Surrogate-model predictions

With ML-estimated r2SCAN+rVV10, we obtain for P21/m ZrSe3(101) on Pnma CuSbS2(001) a W_sep of 0.39 J/m².